Formula  Symmetry  Case  Functional  Remark  Result
yttrium hydride oxide  P21/m  temperature: 300  ML-r²SCAN  -  direction-averaged phonon thermal conductivity of the isotopically pure crystal at 300 K from the Boltzmann transport equation with r2SCAN 22.6 W/m-K
amorphous Si37B35Te28 oxide  -  -  ML-r2SCAN with HSE06's shift  a learned potential made the glass; this method failed a lab check  estimated optical gap E_opt from Tauc extrapolation 4.18 eV
Mo2Nb4Ti3Ta10Hf5  Pm  -  ML-r²SCAN  -  shear elastic modulus 47.5 GPa
Fm-3m BaO(100) on F-43m ZrCoBi(100), fit 3  -  -  ML-r2SCAN+rVV10 with HSE06 band edges  -  valence band lineup (BaO measured from ZrCoBi) -1.85 eV
Sr4Ba6Si5Ge5  Pm  -  ML-r2SCAN+rVV10  -  compression modulus 38.0 GPa
calomel (mercurous chloride)  -  -  ML-HSE06  -  estimated electronic band gap 3.06 eV
PaTh3C4  P6/mmm  -  ML-r²SCAN  -  Drude plasma frequency 3.35 eV
In0.1875Al0.375Ga0.4375Sb/CdSe heterojunction, coherently strained to (110)-oriented GaSb  -  -  ML-HSE06 + SOC  this method failed a lab check  valence band lineup (In0.1875Al0.375Ga0.4375Sb measured from CdSe) 1.46 eV
Tc in Al at 500 K  -  -  ML-r²SCAN  -  grain-boundary segregation free energy ΔG_seg -0.28 eV
CsAgS  R3m  -  ML-r2SCAN+rVV10  -  estimated electronic band gap 1.77 eV
copper  -  dilute Mn impurity  ML-r²SCAN  -  solution energy relative to the elemental solute 0.16 eV
film of GaN(0001)B [P63mc] on Cu2MgSiSe4(010) [Pmn21]  -  -  ML-r2SCAN+rVV10  this method failed a lab check  work per unit area to separate the interface into two free surfaces 1.24 J/m^2
barium cuprate  Imma  -  ML-r²SCAN  -  electronic part of the relative permittivity (εel) 6.23
Ca3Sc4Al4  I-43m  neutral Ca vacancy, Ca-rich  ML-r²SCAN  -  ΔEf 1.50 eV
CdLiFrBr4  P21/m  -  ML-r2SCAN+rVV10  -  estimated electronic band gap 3.67 eV
amorphous Al0.8Sn0.2O1.6 on 4H-SiC  -  -  ML-r2SCAN with hybrid band edges  a learned potential made the glass; this method failed a lab check  conduction band lineup (Al0.8Sn0.2O1.6 measured from 4H-SiC) -0.36 eV